* ML SnSe on a NiSi2(111) electrode: ML-r2SCAN+rVV10 with HSE06 band edges (remark: this method failed a lab check) n-type barrier height 0.82 eV